# Approximate values from a learned model

ML-r²SCAN predicts that Ba2Ca2CN4 (Pnma) has an E_f of -0.89 eV per atom.